| Compound | Theory | Remark | Result |
|---|---|---|---|
| non-crystalline Ge$_{21}$S$_{14}$Se$_{42}$Te$_{23}$ | ML-r2SCAN+D3 | a learned potential made the glass | predicted band gap E$_{g}$ excluding band-tail states 1.48 eV |
| non-crystalline Br$_{20}$Ge$_{38}$S$_{42}$ | ML-r2SCAN+D3 | a learned potential made the glass | predicted band gap E$_{g}$ excluding band-tail states 2.09 eV |
| amorphous Ge37Si22S38Se3 | ML-HSE06 | a learned potential made the glass | predicted band gap E$_{g}$ excluding band-tail states 1.99 eV |
| amorphous Ge32S35Se33 | ML-r2SCAN+D3 | a learned potential made the glass | predicted band gap E$_{g}$ excluding band-tail states 1.96 eV |
| non-crystalline As$_{44}$Sb$_{24}$Se$_{4}$Te$_{28}$ | ML-HSE06 | a learned potential made the glass | predicted band gap E$_{g}$ excluding band-tail states 1.32 eV |
| amorphous Si50Y37Sr13 oxynitride with 27% N | ML-HSE06 | a learned potential made the glass | predicted energy gap including band tails 4.34 eV |
| non-crystalline Al$_{0.69}$Sc$_{0.17}$Si$_{0.11}$Sr$_{0.03}$O$_{1.54}$ | ML-r2SCAN | a learned potential made the glass | predicted energy gap including band tails 4.27 eV |
| non-crystalline Ge$_{14}$Sb$_{16}$Se$_{70}$ | ML-HSE06 | a learned potential made the glass | predicted band gap E$_{g}$ excluding band-tail states 2.04 eV |